Estimated by a model fitted to DFT

At the ML-estimated r²SCAN+rVV10 level, Rh(111) on top of Mo-terminated Mo3Si(001) (A15 type) (remark: this method has passed no lab check, and failed one on pairs that react) shows a work of separation of 4.37 J m⁻². At the ML-estimated r²SCAN+rVV10 level, trigonal CaMg2As2(0001) on a hexagonal Na3As(0001) substrate shows a work of separation of 0.64 J m⁻². At the ML-estimated r²SCAN+rVV10 level, cubic YSe(100) on a cubic Ca3SnO(110) substrate (remark: this method failed a lab check: work of separation) shows a work of separation of 0.54 J m⁻². According to ML-estimated r²SCAN+rVV10, bct In(001) on a MgCu2-type NdPt2(110) substrate has a work of separation of 2.48 J m⁻². According to ML-estimated r²SCAN+rVV10, 3C-Ag(100) on a monoclinic TiO(201) substrate has a work of separation of 1.69 J m⁻².